Approximate values from a learned model for materials that may not exist (not simulated directly).

GePaRu (space group Cmcm, no. 63); ML-r2SCAN; estimated band gap 0.0 eV
BaPdMoO6 (space group P312); ML-r2SCAN; low-frequency dielectric constant 20